At the ML-r2SCAN with HSE06's shift level, a-Nb2O5–SnO2–SrO (29.9 mol% Nb2O5, 37.7 mol% SnO2, 32.5 mol% SrO) (remark: a learned potential made the glass; this method failed a lab check) shows an index of refraction (n) for 633 nm light of 2.000.
According to ML-r2SCAN with HSE06's shift, amorphous In84Cu16 oxide (remark: a learned potential made the glass; this method failed a lab check) has an index of refraction (n) for 633 nm light of 2.172.
According to ML-r2SCAN with HSE06's shift, a-Al2O3–TiO2–HfO2 (39.9 mol% Al2O3, 37.8 mol% TiO2, 22.4 mol% HfO2) (remark: a learned potential made the glass; this method failed a lab check) has an index of refraction (n) for 633 nm light of 1.967.
At the ML-r2SCAN with HSE06's shift level, a-HfO2–SiO2–ZrO2–Al2O3 (52 mol% HfO2, 36.7 mol% SiO2, 9.2 mol% ZrO2, 2 mol% Al2O3) (remark: a learned potential made the glass; this method failed a lab check) shows an index of refraction (n) for 633 nm light of 1.859.
According to ML-r2SCAN with HSE06's shift, a-SrO (remark: a learned potential made the glass; this method failed a lab check) has an index of refraction (n) for 633 nm light of 1.885.
According to ML-r2SCAN with HSE06's shift, a-HfO2–ZrO2–BaO (66 mol% HfO2, 23 mol% ZrO2, 11 mol% BaO) (remark: a learned potential made the glass; this method failed a lab check) has an index of refraction (n) for 633 nm light of 2.059.
At the ML-r2SCAN with HSE06's shift level, a-ZnO-Ga2O3-In2O3 (molar ratio 69.3:19.6:11.1) (remark: a learned potential made the glass; this method failed a lab check) shows an index of refraction (n) for 633 nm light of 2.017.
According to ML-r2SCAN with HSE06's shift, a-TiO2–Nb2O5–SiO2 (54.3 mol% TiO2, 15.6 mol% Nb2O5, 30.1 mol% SiO2) (remark: a learned potential made the glass; this method failed a lab check) has an index of refraction (n) for 633 nm light of 2.065.
At the ML-r2SCAN with HSE06's shift level, amorphous Te49Mg34H9O8 at 2.319 g/cm³ (remark: a learned potential made the glass; this method failed a lab check) shows an index of refraction (n) for 633 nm light of 2.401.
According to ML-r2SCAN with HSE06's shift, a-Ga2O3–HfO2 (53.8 mol% Ga2O3, 46.2 mol% HfO2) (remark: a learned potential made the glass; this method failed a lab check) has an index of refraction (n) for 633 nm light of 1.942.
At the ML-r2SCAN with HSE06's shift level, a-Al0.56Hf0.44O1.17N0.37 (remark: a learned potential made the glass; this method failed a lab check) shows an index of refraction (n) for 633 nm light of 2.032.
At the ML-r2SCAN with HSE06's shift level, a-HfO2–SrO (71 mol% HfO2, 29 mol% SrO) (remark: a learned potential made the glass; this method failed a lab check) shows an index of refraction (n) for 633 nm light of 1.967.
At the ML-r2SCAN with HSE06's shift level, a-Si0.61Al0.39O1.12N0.46 (remark: a learned potential made the glass; this method failed a lab check) shows an index of refraction (n) for 633 nm light of 1.711.
According to ML-r2SCAN with HSE06's shift, amorphous Si57P26Ba12B5 oxide (remark: a learned potential made the glass; this method failed a lab check) has an index of refraction (n) for 633 nm light of 1.517.
At the ML-r2SCAN with HSE06's shift level, amorphous Ga39Ni38Ti23 oxide (remark: a learned potential made the glass; this method failed a lab check) shows an index of refraction (n) for 633 nm light of 2.048.
According to ML-r2SCAN with HSE06's shift, a-MgO–Y2O3 (75.8 mol% MgO, 24.2 mol% Y2O3) (remark: a learned potential made the glass; this method failed a lab check) has an index of refraction (n) for 633 nm light of 1.857.
At the ML-r2SCAN with HSE06's shift level, a-Ge0.48W0.26La0.26O0.87N0.84 (remark: a learned potential made the glass; this method failed a lab check) shows an index of refraction (n) for 633 nm light of 2.207.
According to ML-r2SCAN with HSE06's shift, amorphous As66Sn25W9 oxide (remark: a learned potential made the glass; this method failed a lab check) has an index of refraction (n) for 633 nm light of 1.845.
At the ML-r2SCAN with HSE06's shift level, amorphous Zr68Fe32 oxide (remark: a learned potential made the glass; this method failed a lab check) shows an index of refraction (n) for 633 nm light of 2.180.
At the ML-r2SCAN with HSE06's shift level, a-WO3–HfO2–La2O3 (70.7 mol% WO3, 20.7 mol% HfO2, 8.7 mol% La2O3) (remark: a learned potential made the glass; this method failed a lab check) shows an index of refraction (n) for 633 nm light of 1.916.
According to ML-r2SCAN with HSE06's shift, amorphous Fe71Si16Au13 oxide (remark: a learned potential made the glass; this method failed a lab check) has an index of refraction (n) for 633 nm light of 2.001.
At the ML-r2SCAN with HSE06's shift level, amorphous Zn69W14Al9Sn8 oxide (remark: a learned potential made the glass; this method failed a lab check) shows an index of refraction (n) for 633 nm light of 1.998.
At the ML-r2SCAN with HSE06's shift level, amorphous Sn32Pb30Ga26Fe12 oxide (remark: a learned potential made the glass; this method failed a lab check) shows an index of refraction (n) for 633 nm light of 2.118.
At the ML-r2SCAN with HSE06's shift level, a-ZrO2–SiO2–TiO2–Al2O3 (72.5 mol% ZrO2, 14.5 mol% SiO2, 9.3 mol% TiO2, 3.6 mol% Al2O3) (remark: a learned potential made the glass; this method failed a lab check) shows an index of refraction (n) for 633 nm light of 2.084.
At the ML-r2SCAN with HSE06's shift level, a-SiO2–ZrO2–La2O3 (58 mol% SiO2, 28.4 mol% ZrO2, 13.6 mol% La2O3) (remark: a learned potential made the glass; this method failed a lab check) shows an index of refraction (n) for 633 nm light of 1.808.
According to ML-r2SCAN with HSE06's shift, a-La2O3–SiO2 (72.4 mol% La2O3, 27.6 mol% SiO2) (remark: a learned potential made the glass; this method failed a lab check) has an index of refraction (n) for 633 nm light of 2.008.
At the ML-r2SCAN with HSE06's shift level, amorphous B61H39 at 3.486 g/cm³ (remark: a learned potential made the glass; this method failed a lab check) shows an index of refraction (n) for 633 nm light of 2.97.
At the ML-r2SCAN with HSE06's shift level, amorphous Co67Zr33 oxide (remark: a learned potential made the glass; this method failed a lab check) shows an index of refraction (n) for 633 nm light of 2.112.
According to ML-r2SCAN with HSE06's shift, amorphous hafnium zirconium silicon oxynitride (Zr/(Hf+Zr+Si) = 0.28, Si/(Hf+Zr+Si) = 0.23, N/(N+O) = 0.53) (remark: a learned potential made the glass; this method failed a lab check) has an index of refraction (n) for 633 nm light of 2.392.
At the ML-r2SCAN with HSE06's shift level, a-Si0.72Al0.28O0.95N0.61 (remark: a learned potential made the glass; this method failed a lab check) shows an index of refraction (n) for 633 nm light of 1.746.
At the ML-r2SCAN with HSE06's shift level, amorphous Ti77La16Hf7 oxide (remark: a learned potential made the glass; this method failed a lab check) shows an index of refraction (n) for 633 nm light of 2.322.
At the ML-r2SCAN with HSE06's shift level, a-SrO–HfO2–ZrO2 (39 mol% SrO, 33 mol% HfO2, 28 mol% ZrO2) (remark: a learned potential made the glass; this method failed a lab check) shows an index of refraction (n) for 633 nm light of 1.958.